# Output of a DFT surrogate

We ran ML-r2SCAN+rVV10 with HSE06 band edges on the Nd$_2$O$_2$Te(103)/SrAl$_4$O$_7$(110) heterointerface (remark: 4f levels left out) and found that its VBM of Nd$_2$O$_2$Te relative to SrAl$_4$O$_7$ is 2.9 eV.
When the Cu$_2$CdSnS$_4$(001)/Cu$_2$ZnSnS$_4$(001) heterointerface, coincidence cell 2 is calculated with ML-r2SCAN+rVV10 with HSE06 band edges, the VBM of Cu$_2$CdSnS$_4$ relative to Cu$_2$ZnSnS$_4$ is -0.4 eV.
When the CdF$_2$(110)/tetragonal BaTiO$_3$(110) heterointerface is calculated with ML-r2SCAN+rVV10 with HSE06 band edges, the VBM of CdF$_2$ relative to BaTiO$_3$ is -3.1 eV.
We ran ML-r2SCAN+rVV10 with HSE06 band edges on the InF$_3$(0001)/CaTe(100) heterointerface and found that its VBM of InF$_3$ relative to CaTe is -5.6 eV.
When the HgI$_2$(001)/cubic C(100) heterointerface is calculated with ML-r2SCAN+rVV10 with HSE06 band edges, the VBM of HgI$_2$ relative to C is 0.5 eV.
We ran ML-r2SCAN+rVV10 with HSE06 band edges on the LaCuOS(101)/AgCl(110) heterointerface and found that its VBM of LaCuOS relative to AgCl is 1.3 eV.
When the Ag$_2$O(110)/Li$_2$S(110) heterointerface is calculated with ML-r2SCAN+rVV10 with HSE06 band edges, the VBM of Ag$_2$O relative to Li$_2$S is 0.5 eV.
We ran ML-r2SCAN+rVV10 with HSE06 band edges on F-43m ZrCoBi(100) on P42/mnm NiF2(110), fit 2 and found that its VBM of ZrCoBi relative to NiF$_2$ is 3.3 eV.